# Surrogate-model predictions (not simulated directly)

Na₂Al₂Se₃ (C2/m) (temperature: 300) was studied in ML-r2SCAN, where its r2SCAN-BTE orientationally averaged lattice thermal conductivity at room temperature in the isotopically pure limit equals 1.92 W m-1 K-1.
Within ML-HSE06 + SOC, the junction between Zn₀.₅₆₂₅Cd₀.₄₃₇₅S₀.₆₂₅Te₀.₃₇₅ and HgMgS (Hg fraction 0.5625), coherently strained to (001)-oriented Mg₀.₆₈₇₅Cd₀.₃₁₂₅Se (remark: this method failed a lab check) is found to have a valence band lineup (Zn₀.₅₆₂₅Cd₀.₄₃₇₅S₀.₆₂₅Te₀.₃₇₅ measured from Hg₀.₅₆₂₅Mg₀.₄₃₇₅S) of 0.74 eV.
BaY₃H₂C₄ (C2/m) was studied in ML-r2SCAN, where its formation enthalpy equals -0.41 eV atom⁻¹.
Within ML-r2SCAN, LiTi (Pm-3m) is found to have a bare plasma frequency ωpl of 3.63 eV.
Pm-3m HoRh(100) on P63/mmc BN(0001) was studied in ML-r2SCAN+rVV10 with HSE06 band edges (remark: this method failed a lab check; 4f levels left out), where its barrier height ΦBn equals 1.98 eV.
Zr2Cu on AlAs(001) was studied in ML-r2SCAN, where its interfacial energy σ equals -0.20 J m⁻².
Within ML-r2SCAN with HSE06 band edges, Tm on Ba's site in Ba2TmTaO6 (Fm-3m) (in the growth that favours it most) (remark: further charges may be stable) is found to have a formation energy with the Fermi level at midgap of 0.54 eV.
C₁₄H₈Cl₂N₂O₄ (P-1) was studied in ML-r2SCAN, where its K0 equals 12.8 GPa.
Ba2GeSb4S10 (P42/mbc) was studied in ML-r2SCAN+rVV10, where its modulus of rigidity (G) equals 17.0 GPa.
Within ML-r2SCAN+rVV10, a-Al₀.₃₅Hf₀.₂₄Si₀.₂₄Zr₀.₁₇O₀.₂₃₃N₁.₀₆₁ (remark: a learned potential made the glass) is found to have an E_form of -1.75 eV atom⁻¹.
La₄CSeO₂ (P-3m1) was studied in ML-r2SCAN+rVV10, where its formation enthalpy equals -2.19 eV atom⁻¹.
Within ML-r2SCAN+rVV10, a-Zr₄₉Ag₁₂Si₇S₃₂ (at.%) (remark: a learned potential made the glass) is found to have a density of 6.13 g/cc.
amorphous B₀.₅Hf₀.₅O₁.₀₇N₀.₄₆/GaN was studied in ML-r2SCAN with hybrid band edges (remark: a learned potential made the glass; this method failed a lab check), where its conduction band offset (B₀.₅Hf₀.₅O₁.₀₇N₀.₄₆ relative to GaN) equals 2.16 eV.
Within ML-r2SCAN, a (010)-oriented surface of CaNiO₂ (Pna2₁) (from the bulk band edges) is found to have an ionization potential (IP) of 3.96 eV.
the trigonal ThCu₂P₂ (0001)/hexagonal WSe₂ (0001) heterointerface was studied in ML-r2SCAN+rVV10 with HSE06 band edges, where its valence band lineup (ThCu₂P₂ measured from WSe₂) equals 0.58 eV.
Fr₄Cs₂K₃Y₃Cl₁₈ (P2₁/c) was studied in ML-HSE06, where its predicted band-gap energy equals 6.25 eV.
amorphous Ga14Se6S3Te77 was studied in an ML model of a learned potential, where its density equals 5.46 g/cc.
Within ML-r2SCAN+rVV10, LiIn₃GaAs₃TeSe (Imm2) (temperature: 300) is found to have a r2SCAN-BTE orientationally averaged lattice thermal conductivity at room temperature in the isotopically pure limit of 7.8 W m-1 K-1.
Within ML-r2SCAN+rVV10, the HfN (100)–monolayer MoSSe (Se side down) interface is found to have a work of adhesion W_adh for rigid separation of 1.19 J m⁻².
Within an ML model of a dielectric-dependent hybrid + SOC, the junction between BiSc₀.₅In₀.₅O₃ and KNbO₃, coherently strained to (001)-oriented GdScO₃ (remark: this method failed a lab check) is found to have a valence band lineup (BiSc₀.₅In₀.₅O₃ measured from KNbO₃) of 0.74 eV.
A K vacancy in K₂Ga₂O(PO₄)₂ (I-4) was studied in ML-r2SCAN with HSE06 band edges (remark: further charges may be stable), where its transition level ε(0/-1) measured from the VBM equals 1.73 eV.
Within ML-r2SCAN, NdZn₂Si₂ (I4/mmm) is found to have a K0 of 93 GPa.
C₈HBaAs₄O₂ (P3) was studied in ML-r2SCAN+rVV10, where its hole eff. mass equals 1.26 mₑ.
the RhBi–Ge (110) interface was studied in ML-r2SCAN with HSE06 band edges (remark: this method failed a lab check), where its barrier height ΦBn equals 0.66 eV.
Within ML-r2SCAN, a (001)-oriented surface of YPd₇Te₂ (I4/mmm) is found to have a γ_surf of 0.49 J m⁻².
O migration by the vacancy mechanism in Gd3ScO6 (Ia-3) (charge: -2, path: the easiest) was studied in ML-r2SCAN on a learned potential's paths, where its diffusion barrier equals 0.81 eV.
hexagonal Ta₄AlC₃ (0001) on top of InSe (0001) (P6₃/mmc) was studied in ML-r2SCAN+rVV10 with HSE06 band edges (remark: this method failed a lab check), where its barrier height ΦBn equals 0.58 eV.
Within ML-r2SCAN, amorphous Ag63Si32Zn5 oxide (remark: a learned potential made the glass) is found to have an εs of 11.6.
Within ML-r2SCAN+rVV10 with HSE06 band edges, Fm-3m CaF2(111) on Fd-3m C(110) is found to have a valence band lineup (CaF₂ measured from C) of -3.18 eV.
NiY₂Mg₂TaB₁₂ (R3m) was studied in ML-r2SCAN, where its formation enthalpy equals -0.51 eV atom⁻¹.
a-Ge₉Sb₂₆Se₆₅ (at.%) was studied in ML-r2SCAN with HSE06's shift (remark: a learned potential made the glass; this method failed a lab check), where its predicted band gap energy by the Tauc method equals 1.52 eV.
Within ML-r2SCAN+rVV10, amorphous Al59Si41 oxynitride with 13% N (remark: a learned potential made the glass) is found to have a tensile modulus of 131 GPa.